Predictions of a model fitted to DFT for possibly hypothetical materials:

amorphous Ta64Sc26Hf10 oxide; ML-r2SCAN+rVV10 (remark: a learned potential made the glass); mass density (ρ): 7.22 g/cm3